Surrogate-model predictions

[estimated HSE] h-boron nitride, copper in an interstitial position adjacent to vanadium in an interstitial position (remark: shallow levels aren't counted): E(+1/0) - E_VBM = 3.85 eV
[estimated HSE06] wurtzite AlN, scandium atom occupying an aluminum site paired with tungsten in place of one aluminum atom (remark: shallow levels aren't counted): thermodynamic +3/+2 level above the valence band = 1.53 eV
[ML-estimated HSE06] HfSiO4 in I41/amd, substitutional Na on the Si site paired with a vacancy on the Hf sublattice at nearest-neighbour distance: pair binding energy for a Fermi level at mid-gap = -1.9 eV
[surrogate DFT (r2SCAN)] YOF in R-3m, vanadium migration by the interstitial mechanism, rhombohedral, charge +2: migration barrier = 2.21 eV
[ML-predicted HSE06] BAs in F-43m, Ge interstitial, q = -2, zinc-blende: migration enthalpy = 1.66 eV
[ML-estimated HSE06] α-quartz SiO2, As on O's site next to interstitial H (remark: shallow levels aren't counted): CBM-referenced depth of ε(+3/+2) = 7.43 eV
[surrogate HSE06] m-HfO2, Sr_Hf-Co_i complex: binding energy (positive if they attract) (Fermi level at the conduction band's bottom) = 0.08 eV
[ML-estimated HSE06] rutile GeO2 in P42/mnm, Cl on O's site next to a vacancy of O (remark: shallow levels aren't counted): thermodynamic +3/+1 level above the valence band = 2.19 eV
[surrogate HSE06] 4H-SiC, nearest-neighbor pair of an Y_Si substitution and B in place of one C atom (remark: shallow levels aren't counted): transition level above valence band (+2/0) = 0.2 eV
[ML-r2SCAN] Pt in Fm-3m, Zr substituting Pt and migrating via a Pt vacancy, fcc: migration barrier = 1.59 eV
[ML-estimated HSE06] rock-salt MgO, mobile interstitial Sn, q = 0: hopping barrier for long-range diffusion = 0.64 eV
[ML-estimated HSE06] C, substitutional Te on the C sublattice diffusing with a C vacancy carrying total charge -1, diamond-cubic: migration barrier = 10.31 eV
[ML-estimated HSE06] β-Ga2O3 in C2/m, zinc replacing a gallium atom next to an extra, interstitial oxygen atom (remark: shallow levels aren't counted): E(-1/-3) − E_VBM = 3.7 eV
[surrogate HSE06] α-Al2O3, C_Al-Fe_Al complex (remark: shallow levels aren't counted): thermodynamic charge transition level (0/-1) from the valence band = 4.96 eV
[ML-HSE06] wurtzite BeO, Br_O-Na_Be complex: binding energy for E_F pinned at mid-gap = 1.28 eV
[ML-estimated HSE06] HfZrO4 in Pc, Si substituting for O beside F substituting for O, an ordered alloy (remark: shallow levels aren't counted): transition level for +1/-1 relative to the VBM = 3.24 eV